Please note that all values here are machine-learned estimates of the indicated method's results, not actual calculations or measurements. Some random noise has been added.

With ML-predicted HSE06 hybrid DFT, the binding energy Eb for neutral pair from neutral constituents (energy released on pairing) for Nb on Ge's site next to interstitial Mn in diamond-cubic Ge (Fd-3m) is about 1.8 eV.
In ML-predicted HSE06 hybrid DFT, the complex binding energy for neutral defects (positive if bound) associated with Ag on Si's site next to F on Si's site in diamond cubic Si (Fd-3m) is 2.5 eV.
The entry for Be on Si's site next to Sc on Si's site in diamond cubic Si (Fd-3m) records the ML-predicted HSE06 hybrid DFT pairing energy (neutral defects, positive if bound) as 1.7 eV.
For a system consisting of a vacancy of Si next to interstitial Co in diamond cubic Si (Fd-3m), the ML-predicted HSE06 hybrid DFT binding energy for neutral defects (isolated defects minus complex) is 3.72 eV.
Based on ML-predicted HSE06 hybrid DFT, the association energy for neutral defects (> 0 is attractive) for Cu on Si's site next to interstitial vanadium in diamond cubic Si (Fd-3m) is estimated at 2.5 eV.
For gold at an interstitial site attached to a monovacancy with four Bi substituted in its first shell in diamond-cubic germanium (remark: all defects neutral), the interstitial trapping energy at the ML-predicted HSE06 hybrid DFT level of theory is about 1.0 eV.
The sequential binding energy (energy with which the preformed neutral cluster holds one further neutral interstitial) that ML-predicted HSE06 hybrid DFT assigns to the Al_i defect held at a monovacancy with two Sb substituted in its first shell in diamond-cubic germanium is 4.3 eV.
Our ML-predicted HSE06 hybrid DFT estimate of the pairing energy (neutral defects, energy released on pairing) for the Cl-Sc pair (ClSi–ScSi) in Si (silicon) is 3.1 eV.
What does ML-predicted HSE06 hybrid DFT give for the interstitial detachment energy (cost of moving the added interstitial far from the cluster, all species neutral) of the O_i defect trapped by a vacancy decorated with three Sb on adjacent substitutional sites in Ge? 0.9 eV.
Within the ML-predicted HSE06 hybrid DFT approximation, the association energy (neutral pair from neutral constituents, energy cost of separating the pair) for interstitial nitrogen paired with interstitial platinum (N_i–Pt_i) in zinc blende SiGe (F-43m, ordered mixed crystal) takes the value 2.2 eV.
Going by ML-predicted HSE06 hybrid DFT, the E$_{bind}$ for neutral pair from neutral constituents (positive = bound) for the ($\mathrm{Au_{i}}$–$\mathrm{Y_{Ge}}$) defect complex in Ge should be about 2.4 eV.
In this work, the binding energy (positive if they attract) (between neutral defects) for an aluminum dopant on a silicon site neighboring a zirconium dopant on a silicon site in zinc-blende Si<sub>0.5</sub>Ge<sub>0.5</sub> (F-43m, chemically ordered alloy) at the ML-predicted HSE06 hybrid DFT level is about 0.5 eV.
The total binding energy (neutral cluster relative to all its separate neutral parts, positive if bound) for a cluster of one Zn and one As substituted next to a vacancy in Si, according to ML-predicted HSE06 hybrid DFT, is about 3.64 eV.
